Estimated by a model fitted to DFT

We ran ML-estimated HSE06 on the Si_Ga-Sr_Ga complex in crystalline InGaZnO4, with Ga and Zn ordered in rows (remark: shallow levels aren't counted) and found that its (+2/+1) level measured from the valence band maximum is 0.14 eV.

We ran ML-estimated HSE06 on substitutional F on the N site adjacent to a single Fe interstitial in wurtzite GaN (remark: shallow levels aren't counted) and found that its transition level above valence band (+3/+2) is 1.17 eV.

When W on In's site next to W on In's site in cubic In2O3 is calculated with ML-estimated HSE06 (remark: shallow levels aren't counted), the +6/+5 thermodynamic level (from VBM) is 1.84 eV.

We ran ML-estimated HSE06 on a vacant O site next to substitutional Ni on the Hf site in monoclinic HfO2 (remark: shallow levels aren't counted) and found that its transition level above valence band (0/-1) is 4.2 eV.

We ran ML-HSE06 on C on Al's site next to O on N's site in 2H-AlN (remark: shallow levels aren't counted) and found that its transition level above valence band (0/-2) is 4.45 eV.

When the C_B-Sr_B complex in h-BN (P63/mmc) is calculated with estimated HSE06 (remark: shallow levels aren't counted), the ε(0/-1) above the valence band maximum is 4.54 eV.

We ran surrogate HSE06 on the nearest-neighbour configuration of the Al_Hf substitutional defect and a single Si atom replacing Hf in HfSiO4 (I41/amd) (remark: shallow levels aren't counted) and found that its +2/+1 thermodynamic level (from VBM) is 0.29 eV.

We ran ML-predicted HSE06 on the K_W substitutional defect immediately neighbouring a single N atom replacing Se in bulk 2H-WSe2 (remark: shallow levels aren't counted) and found that its location of ε(-1/-2) above the valence band edge is 0.82 eV.

We ran surrogate HSE06 on the C_i-K_i pair in 4H-SiC (P63mc) (remark: shallow levels aren't counted) and found that its +3/+2 ionization level above the VBM is 0.28 eV.

When the Ag_Zr-Ga_Zr complex in monoclinic ZrO2 is calculated with estimated HSE06 (remark: shallow levels aren't counted), the ε(+1/0) − E_V is 0.45 eV.

When the Sn_Si-V_O pair in low quartz (SiO2) is calculated with estimated HSE06 (remark: shallow levels aren't counted), the thermodynamic charge transition level (-1/-2) from the valence band is 7.49 eV.

We ran ML-predicted HSE06 on a complex of germanium on the gallium site and a vacant phosphorus site in zinc-blende GaP (remark: shallow levels aren't counted) and found that its transition level above valence band (0/-1) is 1.64 eV.

We ran estimated HSE06 on a Co atom at an interstitial site beside Au on the Si site in diamond cubic Si (Fd-3m) (remark: shallow levels aren't counted) and found that its ε(0/-1) referenced to the valence band edge is 0.76 eV.

We ran surrogate HSE06 on a single Ca atom replacing Ga and Re at a site normally held by Ga side by side in β-Ga2O3 (remark: shallow levels aren't counted) and found that its 0/-1 level, VBM-referenced is 3.99 eV.

When the O vacancy beside Sb substituting for Si in orthorhombic Si2N2O is calculated with surrogate HSE06 (remark: shallow levels aren't counted), the transition level above valence band (0/-1) is 3.91 eV.

When interstitial O beside substitutional S on the N sublattice in β-Si3N4 is calculated with surrogate HSE06 (remark: shallow levels aren't counted), the ε(+1/-1) − E_V is 1.75 eV.

We ran ML-HSE06 on a nearest-neighbor pair of interstitial F and a Ti atom occupying a Ge site in diamond-cubic Ge (Fd-3m) (remark: shallow levels aren't counted) and found that its +1/-1 ionization level above the VBM is 0.19 eV.

When the first-neighbour pair formed by an extra Li atom between lattice sites and Al on the Sn sublattice in rutile SnO2 is calculated with ML-predicted HSE06 (remark: shallow levels aren't counted), the transition level above valence band (+1/0) is 0.35 eV.

When a complex of Mg on the Zr sublattice and one La atom in place of a host Hf atom at nearest-neighbour separation in HfZrO4 (Pc) (an ordered alloy) is calculated with surrogate HSE06 (remark: shallow levels aren't counted), the +2/+1 level, VBM-referenced is 0.43 eV.

We ran ML-predicted HSE06 on the Co_i defect next to Y at a site normally held by Ge in rutile GeO2 (remark: shallow levels aren't counted) and found that its thermodynamic +1/0 level above the valence band is 2.77 eV.

When a Ta atom occupying a Sr site beside substitutional Al on the Ti sublattice in tetragonal SrTiO3 (I4/mcm) is calculated with surrogate HSE06 (remark: shallow levels aren't counted), the thermodynamic +2/+1 level above the valence band is 2.87 eV.

When the As_W substitutional defect immediately neighbouring a single Hf atom replacing W in bulk 2H-WS2 is calculated with ML-HSE06 (remark: shallow levels aren't counted), the transition level above valence band (-1/-2) is 0.7 eV.

When one P atom in place of a host Ga atom and one C atom in place of a host As atom side by side in cubic GaAs is calculated with estimated HSE06 (remark: shallow levels aren't counted), the +1/0 level, VBM-referenced is 1.1 eV.

When Ag substituting for Zn with substitutional Ta on the Zn site as its nearest neighbour in zinc-blende ZnS is calculated with estimated HSE06 (remark: shallow levels aren't counted), the 0/-1 charge-state transition energy above the VBM is 3.24 eV.

We ran ML-estimated HSE06 on a single Y atom replacing Zn next to Ge occupying one Zn site in wurtzite ZnO (remark: shallow levels aren't counted) and found that its energy of the +3/+1 transition above the valence band top is 1.91 eV.

We ran ML-estimated HSE06 on the nearest-neighbour pair of the C_O substitutional defect and N occupying one O site in rock-salt MgO (remark: shallow levels aren't counted) and found that its energy of the -2/-3 transition above the valence band top is 4.76 eV.

When interstitial Fe next to interstitial Na in theta-Al2O3 (C2/m) is calculated with ML-HSE06 (remark: shallow levels aren't counted), the thermodynamic +1/-1 level above the valence band is 6.21 eV.

We ran estimated HSE06 on Ta on In's site next to interstitial O in zinc-blende InP (remark: shallow levels aren't counted) and found that its ε(+2/+1) referenced to the valence band edge is 0.99 eV.

We ran ML-predicted HSE06 on Cl occupying one O site with N at a site normally held by O as its nearest neighbour in rhombohedral LaAlO3 (R-3c) (remark: shallow levels aren't counted) and found that its location of ε(+4/+2) above the valence band edge is 1.18 eV.